ML estimates (not first-principles results)

According to ML-r²SCAN+rVV10, TaHg7As8P8 (P1) has a G of 10.6 GPa.